Machine-learning estimates, not calculations

With surrogate HSE06, we obtain for Al on Si's site next to Cl on C's site in 4H-SiC [P63mc] a binding energy of the complex for (Al_Si-Cl_C)^• from Al_Si′ + Cl_C^•• (isolated defects minus complex) of 1.66 eV. With ML-predicted HSE06, we obtain for a carbon dopant on a nitrogen site adjacent to a native nitrogen interstitial in GaN a binding energy of the complex for (C_N-N_i)^••• from C_N^• + N_i^•• (isolated defects minus complex) of 3.26 eV. Calculations on a hafnium dopant on a silicon site adjacent to a zirconium dopant on a silicon site in beta-Si3N4 with ML-predicted HSE06 (remark: shallow levels aren't counted) yield a (0/-1) CTL below the CBM of 1.71 eV. Calculations on a sulfur dopant on a silicon site adjacent to a selenium dopant on a silicon site in zinc blende Si0.5Ge0.5 (long-range-ordered alloy) with ML-HSE06 (remark: shallow levels aren't counted) yield a (+2/+1) CTL above the VBM of 0.62 eV. With ML-predicted HSE06, we obtain for Al_i migration in monoclinic ZrO2 [P21/c] (q=+3) a migration barrier of 2.27 eV. Calculations on a phosphorus dopant on a gallium site adjacent to an oxygen interstitial defect in GaSb with ML-HSE06 (remark: shallow levels aren't counted) yield a (+2/0) CTL above the VBM of 0.35 eV. With surrogate HSE06, we obtain for a magnesium dopant on an aluminum site adjacent to an yttrium dopant on an aluminum site in rhombohedral LaAlO3 [R-3c] a binding energy of the complex for (Mg_Al-Y_Al)^• from Mg_Al^× + Y_Al^• (isolated defects minus complex) of 0.38 eV. Calculations on N_i migration in GaP (q=+1) with ML-estimated r²SCAN yield a migration barrier of 1.38 eV. Calculations on a silver dopant on a titanium site adjacent to a boron dopant on a strontium site in tetragonal SrTiO3 with ML-predicted HSE06 (remark: shallow levels aren't counted) yield a (0/-2) CTL above the VBM of 1.32 eV. With ML-HSE06, we obtain for In on Zn's site next to Ti on Zn's site in wurtzite ZnO [P63mc] (remark: shallow levels aren't counted) a (+3/+2) CTL above the VBM of 1.86 eV. With ML-HSE06, we obtain for a beryllium dopant on a gallium site adjacent to an iron dopant on a gallium site in GaAs a binding energy of the complex for neutral pair from neutral constituents (isolated defects minus complex) of 0.13 eV. With ML-HSE06, we obtain for a silicon dopant on a germanium site adjacent to a chlorine interstitial defect in α-quartz GeO2 [P3121] (remark: shallow levels aren't counted) a (0/-1) CTL above the VBM of 3.61 eV. Calculations on P on Sc's site next to P on Sc's site in cubic Sc2O3 [Ia-3] with ML-HSE06 yield a binding energy of the complex for (P_Sc-P_Sc)^× from P_Sc^× + P_Sc^× (isolated defects minus complex) of 1.9 eV. With ML-estimated HSE06, we obtain for an aluminum dopant on a boron site adjacent to a fluorine dopant on an arsenic site in cubic BAs [F-43m] a binding energy of the complex for (Al_B-F_As)′′ from Al_B^× + F_As′′ (isolated defects minus complex) of 1.69 eV. With estimated HSE06, we obtain for In on Zn's site next to La on Zn's site in ZnTe [F-43m] (remark: shallow levels aren't counted) a (+2/0) CTL above the VBM of 2.22 eV. Calculations on C on B's site next to Ni on B's site in h-BN [P63/mmc] with ML-predicted HSE06 (remark: shallow levels aren't counted) yield a (0/-1) CTL below the CBM of 1.81 eV. With ML-estimated HSE06, we obtain for an iron dopant on an indium site adjacent to a sulfur dopant on an oxygen site in bixbyite In2O3 a binding energy of the complex for (Fe_In-S_O)′ from Fe_In′ + S_O^× (isolated defects minus complex) of 0.51 eV. With ML-HSE06, we obtain for a hafnium dopant on a beryllium site adjacent to a nickel interstitial defect in wurtzite BeO a binding energy of the complex for (Hf_Be-Ni_i)′′ from Hf_Be^× + Ni_i′′ (isolated defects minus complex) of 2.4 eV. With estimated HSE06, we obtain for a nitrogen dopant on an oxygen site adjacent to a tin dopant on a gallium site in beta-Ga2O3 (remark: shallow levels aren't counted) a (+2/+1) CTL below the CBM of 3.08 eV. With surrogate HSE06, we obtain for a chromium interstitial defect adjacent to an iron interstitial defect in Si a binding energy of the complex for neutral pair from neutral constituents (isolated defects minus complex) of 0.56 eV. With ML-estimated r²SCAN, we obtain for W_i migration in monoclinic HfO2 [P21/c] (q=+4) a migration barrier of 2.59 eV. Calculations on Bi_i migration in anatase TiO2 [I41/amd] (q=+5) with ML-estimated r²SCAN yield a migration barrier of 2.02 eV. With surrogate HSE06, we obtain for B on Mg's site next to Mn on Mg's site in MgO [Fm-3m] (remark: shallow levels aren't counted) a (0/-1) CTL above the VBM of 5.65 eV. Calculations on an arsenic dopant on an indium site adjacent to the indium vacancy in InP with ML-estimated HSE06 (remark: shallow levels aren't counted) yield a (+1/0) CTL above the VBM of 0.26 eV. With surrogate HSE06, we obtain for a copper interstitial defect adjacent to an iron interstitial defect in alpha-Al2O3 (remark: shallow levels aren't counted) a (+6/+5) CTL above the VBM of 0.03 eV. Calculations on a beryllium substitutional adjacent to a beryllium substitutional in diamond (C) with surrogate HSE06 yield a binding energy of the complex for Fermi level in the middle of the gap (isolated defects minus complex) of 0.98 eV. With ML-HSE06, we obtain for B on Al's site next to interstitial Li in wurtzite AlN [P63mc] a binding energy of the complex for (B_Al-Li_i)^• from B_Al^× + Li_i^• (isolated defects minus complex) of 0.49 eV. Calculations on a tungsten dopant on a zinc site adjacent to a native selenium interstitial in ZnSe with estimated HSE06 (remark: shallow levels aren't counted) yield a (+1/0) CTL below the CBM of 0.92 eV. Calculations on a tin dopant on a copper site adjacent to the oxygen vacancy in cuprite Cu2O with estimated HSE06 yield a binding energy of the complex for (Sn_Cu-V_O)^• from Sn_Cu^• + V_O^× (isolated defects minus complex) of 0.5 eV. With estimated HSE06, we obtain for a manganese dopant on a gallium site adjacent to a tin dopant on an indium site in InGaZnO4 [P2/m] (long-range-ordered alloy) (remark: shallow levels aren't counted) a (+3/+2) CTL above the VBM of 0.11 eV. With ML-estimated HSE06, we obtain for a nitrogen dopant on an oxygen site adjacent to an antimony dopant on an yttrium site in cubic Y2O3 (remark: shallow levels aren't counted) a (+3/+2) CTL above the VBM of 1.18 eV. With ML-r²SCAN, we obtain for Au_i migration in ordered ferroelectric Hf0.5Zr0.5O2 [Pc] (q=+1) a migration barrier of 1.39 eV.